- C6H5Ag2ClO5S (space group P21/c): ML-r²SCAN+rVV10 shifted to the HSE06 gap energy at which direct absorption first reaches 1 per micrometre 3.8 eV
- As₂CdSe₄ (space group C2/m): ML-r²SCAN+rVV10 shifted to the HSE06 gap energy at which direct absorption first reaches 1 per micrometre 1.4 eV
- O₉Rb₂Si₄ (space group P6₃/m): ML-r²SCAN shifted to the HSE06 gap energy at which direct absorption first reaches 1 per micrometre 7.7 eV
- ordered Cs₂AgSb₀.₅P₀.₅ (space group Amm2): ML-r²SCAN+rVV10 shifted to the HSE06 gap energy at which direct absorption first reaches 1 per micrometre 1.9 eV
- CeCr₂Na₂S₆ (space group C2/m): ML-r²SCAN shifted to the HSE06 gap energy at which direct absorption first reaches 1 per micrometre 2.3 eV
- BaBi₂Li₄ (space group R3̄m): ML-r²SCAN+rVV10 shifted to the HSE06 gap energy at which direct absorption first reaches 1 per micrometre 1.4 eV
- Ge₁₄H₂₁LiN₃O (space group P1̄): ML-r²SCAN+rVV10 shifted to the HSE06 gap energy at which direct absorption first reaches 1 per micrometre 2.4 eV
- PSe₃TeY (space group P1̄): ML-r²SCAN+rVV10 shifted to the HSE06 gap energy at which direct absorption first reaches 1 per micrometre 1.8 eV
- ordered Rb₂AgAs₀.₅P₀.₅ (space group Amm2): ML-r²SCAN+rVV10 shifted to the HSE06 gap energy at which direct absorption first reaches 1 per micrometre 2.2 eV
- Bi4S3(BS3)2 (space group P21/c): ML-r²SCAN shifted to the HSE06 gap energy at which direct absorption first reaches 1 per micrometre 2.4 eV
- AlCs₂O₁₂Pu₃ (space group R3̄m): ML-r²SCAN shifted to the HSE06 gap energy at which direct absorption first reaches 1 per micrometre 2.4 eV
- TmGaSe2 (space group P3c1): ML-r²SCAN+rVV10 shifted to the HSE06 gap energy at which direct absorption first reaches 1 per micrometre 2.4 eV
- Bi₃Cs₂K₄O₁₈U₃ (space group Fm3̄m): ML-r²SCAN+U shifted to the HSE06 gap energy at which direct absorption first reaches 1 per micrometre 2.0 eV
- AlCa₂FO₉Si₂Ti (space group P1): ML-r²SCAN shifted to the HSE06 gap energy at which direct absorption first reaches 1 per micrometre 5.1 eV
- BaGeO2(OH)2 (space group Cc): ML-r²SCAN+U shifted to the HSE06 gap energy at which direct absorption first reaches 1 per micrometre 6.0 eV
- CrF₁₂P₂ (space group Pm3̄m): ML-r²SCAN shifted to the HSE06 gap energy at which direct absorption first reaches 1 per micrometre 4.6 eV
- K3Al4VTe2Se8 (space group Cc): ML-r²SCAN+rVV10 shifted to the HSE06 gap energy at which direct absorption first reaches 1 per micrometre 1.7 eV
- Ba₄F₁₀Np (space group I4/m): ML-r²SCAN shifted to the HSE06 gap energy at which direct absorption first reaches 1 per micrometre 3.3 eV
- AsCsHNa (space group P3m1): ML-r²SCAN+rVV10 shifted to the HSE06 gap energy at which direct absorption first reaches 1 per micrometre 1.8 eV
- C₃N₄Na₄ (space group P1): ML-r²SCAN shifted to the HSE06 gap energy at which direct absorption first reaches 1 per micrometre 5.1 eV
- cubic double perovskite CrO₆Sr₂Ta: ML-r²SCAN+U shifted to the HSE06 gap energy at which direct absorption first reaches 1 per micrometre 4.8 eV
- As₆Mg₄S₁₈ (space group C2/m): ML-r²SCAN+rVV10 shifted to the HSE06 gap energy at which direct absorption first reaches 1 per micrometre 2.3 eV
- Ba₃Bi₃Ga (space group Cmce): ML-r²SCAN+rVV10 shifted to the HSE06 gap energy at which direct absorption first reaches 1 per micrometre 0.7 eV
- NiCd(SbO4)2 (space group P21/m): ML-r²SCAN+U shifted to the HSE06 gap energy at which direct absorption first reaches 1 per micrometre 2.0 eV
- In6Ga4Sn3Ge2Se20 (space group C2/m): ML-r²SCAN shifted to the HSE06 gap energy at which direct absorption first reaches 1 per micrometre 1.5 eV
- C10H16ClTlN4Te2 (space group C2/c): ML-r²SCAN+rVV10 shifted to the HSE06 gap energy at which direct absorption first reaches 1 per micrometre 2.7 eV
- As₄ClNaO₆ (space group Pnma): ML-r²SCAN+rVV10 shifted to the HSE06 gap energy at which direct absorption first reaches 1 per micrometre 4.9 eV
- AcBr₂NaO (space group P4/nmm): ML-r²SCAN+rVV10 shifted to the HSE06 gap energy at which direct absorption first reaches 1 per micrometre 5.8 eV
- CH₈N₄O₄Se (space group P1̄): ML-r²SCAN+rVV10 shifted to the HSE06 gap energy at which direct absorption first reaches 1 per micrometre 6.2 eV
- ordered YCuTeSe₀.₂₅S₀.₇₅ (space group P3m1): ML-r²SCAN+rVV10 shifted to the HSE06 gap energy at which direct absorption first reaches 1 per micrometre 2.1 eV
- Ca₄Sb₂Te₃Zn₂ (space group P3̄m1): ML-r²SCAN+rVV10 shifted to the HSE06 gap energy at which direct absorption first reaches 1 per micrometre 2.0 eV
- ordered BeSiAs₁.₅P₀.₅ (space group C2): ML-r²SCAN shifted to the HSE06 gap energy at which direct absorption first reaches 1 per micrometre 2.9 eV